Predictions of a model fitted to DFT (not first-principles results):

formula & space group & system & functional & remark & result \\
\hline
Rb$_{2}$ZnCl$_{4}$ (rubidium tetrachlorozincate) & No. 11 & - & ML-r²SCAN+rVV10 & - & bulk modulus 16.4 GPa \\
AlYBa$_{2}$Te$_{5}$ & No. 36 & Ba on the Al site (BaAl) & ML-r²SCAN+rVV10 with HSE06 band edges & further charges may be stable & (0/-) acceptor level above the valence band 0.31 eV \\